amorphous Si-Zr-O-N (cation ratio Si:Zr = 83:17, N/(N+O) = 0.38) by ML-r2SCAN+rVV10 (remark: a learned potential made the glass) -> average bond length 1.779 Å
Ba4CoIn (F-43m) by ML-r2SCAN meta-GGA -> cohesion energy 2.56 eV/atom
Ac3O3N (R-3m), at 300 kelvin by ML-r2SCAN meta-GGA -> phonon thermal diffusivity 2.32 mm²/s
YPd6O8 (Fm-3m) by ML-r2SCAN meta-GGA -> elastic stiffness constant C44 34.5 GPa